Estimates for ideal, clean interfaces

a hexagonal technetium(10-11)/monoclinic molybdenum dioxide (10-1) stack was studied in ML-r²SCAN+rVV10, where its work of separation equals 3.31 J m⁻².

Within ML-r²SCAN+rVV10, lanthanum(111) deposited on silica(101) (α-cristobalite structure) (remark: this method failed a lab check: a work of adhesion's change between two substrates) is found to have a work of separation of 0.34 J m⁻².